Output of a DFT surrogate for real and hypothetical materials.

Ti<sub>5</sub>Al<sub>2</sub>C<sub>3</sub>(0001) (R-3m)/titanium dioxide (101) (I4<sub>1</sub>/amd) | ML-r2SCAN+rVV10 with HSE06 band edges (remark: this method failed a lab check) | n-type barrier height: 0.1 eV
gold(111) (Fm-3m)/neodymium orthoborate (100) (Pnma) | ML-r2SCAN+rVV10 with HSE06 band edges (remark: this method failed a lab check; 4f levels left out) | n-type barrier height: 3.7 eV
platinum silicide (100) (Pnma)/titanium dioxide (100) (P4<sub>2</sub>/mnm) | ML-r2SCAN+rVV10 with HSE06 band edges (remark: this method failed a lab check) | n-type barrier height: 0.4 eV
beryllium(10-10) (P6<sub>3</sub>/mmc)/sodium telluride (111) (Fm-3m) | ML-r2SCAN+rVV10 with HSE06 band edges (remark: this method failed a lab check) | n-type barrier height: 1.3 eV
LaPb<sub>3</sub>(111) (Pm-3m)/sodium sulfide (110) (Fm-3m), coincidence cell 3 | ML-r2SCAN+rVV10 with HSE06 band edges (remark: this method failed a lab check) | n-type barrier height: 0.7 eV
titanium monosilicide (110) (Pnma)/carbon(110) (Fd-3m), coincidence cell 4 | ML-r2SCAN+rVV10 with HSE06 band edges (remark: this method failed a lab check) | n-type barrier height: 4.2 eV
Cmcm ZrSi2(021) on I-42d ZnSiAs2(100) | ML-r2SCAN+rVV10 with HSE06 band edges (remark: this method failed a lab check) | n-type barrier height: 1.1 eV
yttrium antimonide (100) (Fm-3m)/lithium fluoride (100) (Fm-3m) | ML-r2SCAN+rVV10 with HSE06 band edges (remark: this method failed a lab check) | n-type barrier height: 4.9 eV